Formula & Theory & Unrelaxed separation energy per unit area [J m⁻²] \\
\hline
1L BiOCl/In (101) interface & ML-r²SCAN+rVV10 & 0.3 \\
1L GaSe/HfSiS interface & ML-r²SCAN+rVV10 & 0.3 \\
1L GaSe/NbSe$_{2}$ interface & ML-r²SCAN+rVV10 & 0.3 \\
monolayer MoSSe (S side down) on Td-WTe2 & ML-r²SCAN+rVV10 & 0.3 \\
1L arsenene/Au (111) interface & ML-r²SCAN+rVV10 & 0.8 \\
1L HfSe$_{2}$/ZrN (100) interface & ML-r²SCAN+rVV10 & 1.5 \\
1L HfSe$_{2}$/TaC (100) interface & ML-r²SCAN+rVV10 & 0.9 \\
1L MoSe$_{2}$/Ir (100) interface & ML-r²SCAN+rVV10 & 1.5 \\
1L PdS$_{2}$/HfN (100) interface & ML-r²SCAN+rVV10 & 3.6 \\
1L MoS$_{2}$/Cu (100) interface & ML-r²SCAN+rVV10 & 1.1 \\
1L MoTe$_{2}$/Au (111) interface & ML-r²SCAN+rVV10 & 0.8 \\
monolayer PdS2 on ZrSiTe & ML-r²SCAN+rVV10 & 0.3 \\